Estimated by a model fitted to DFT

We ran ML-estimated HSE06 on the first-neighbour pair formed by F on the O sublattice and the Na_i defect in quartz (SiO2) (P3221) and found that its binding energy (positive if they attract) (F_O(-1) + Na_i(-1) → F_O–Na_i(-2)) is 0.1 eV. We ran ML-predicted HSE06 on the F_i defect and N at an interstitial site on neighbouring sites in diamond-cubic Ge and found that its binding energy for F_i(-1) + N_i(+1) → F_i–N_i(0) is 1.32 eV.